Machine-learning estimates, not calculations

With ML-estimated HSE06, we obtain for the Y-on-Ge substitution next to a single Mg atom replacing Ge in quartz-type GeO2 (remark: shallow levels aren't counted) a charge transition level (-2/-3) below the conduction band minimum of 1.11 eV.